# Predictions of a model fitted to DFT for materials that may not exist

With ML-r²SCAN+rVV10, we obtain for amorphous Si92Al8 oxynitride with 10% N (remark: a learned potential made the glass) a mass density of 2.4 g/cc. Calculations on KCoSnO4 (potassium cobalt tin oxide) [Pmmn, no. 59] with ML-r2SCAN yield a formation energy from the elements of -1.7 eV per atom. With ML-r²SCAN+rVV10, we obtain for ReI3 (rhenium iodide) [P-1, no. 2] (for T = 300 K) a κ_L (isotopically pure) of 0.8 W/m-K. Calculations on FeVO3 (iron vanadium oxide) [R-3, no. 148] with ML-HSE06 yield a clamped-ion dielectric permittivity ε(∞) of 6.8. Calculations on a neutral Sn vacancy in SnAs [Fm-3m] (Sn-rich) with ML-r2SCAN yield a defect formation energy of 0.9 eV. With ML-r²SCAN+rVV10, we obtain for Ga2In12Sb2Te15Zn [Cm, no. 8] a bulk modulus of 26 GPa. With ML-r2SCAN, we obtain for Cs4KPu3O12 (cesium potassium plutonium oxide) [Im-3m, no. 229] an effective hole mass of 4 m_0. Calculations on an YCu2/Si(100) Schottky junction with ML-r²SCAN with HSE06 band edges (remark: this method failed a lab check) yield a Schottky barrier Φ_n of 0.2 eV. With ML-r2SCAN, we obtain for YPt2 on AlN(000-1) a specific interfacial energy of 1.5 J m-2. With ML-r²SCAN+rVV10, we obtain for a-B0.56Zr0.26Si0.18O1.316N0.269 (remark: a learned potential made the glass) a mass density of 3.1 g/cc. Calculations on the Zr-Pd-Au compound Zr2Pd2Au [Pmma, no. 51] with ML-r2SCAN yield a plasma energy ħω_p of 3.5 eV. Calculations on B4O21Ru3Sn6 [I41md, no. 109] with ML-r2SCAN yield an effective hole mass of 8 m_0. With an ML model of a learned potential, we obtain for amorphous 54.1SiO2-17.6Al2O3-28.2SrO (mol%) a mass density of 3.0 g/cc. With ML-r2SCAN, we obtain for the Zr-Tc-Au compound Zr6Tc5Au [P-3m1, no. 164] a formation energy from the elements of -0.5 eV per atom. With ML-r²SCAN, quasi-harmonic to first order, we obtain for the Li-Ca-Bi compound LiCaBi [P21/m, no. 11] a r2SCAN-calculated average linear thermal expansivity at T = 300 K of 19 ×10⁻⁶ K⁻¹. With ML-r2SCAN, we obtain for amorphous 42.6In2O3-21.3Ga2O3-21.3SnO2-14.8ZnO (mol%) (remark: a learned potential made the glass) a dielectric constant κ (static) of 15.